Calculated results with some random noise added

Hf-site Ca next to Hf-site Ti in baddeleyite-type hafnium(IV) oxide was studied in approximate HSE06, where its triple acceptor level (3-/2-) below Ec equals 1.3 eV.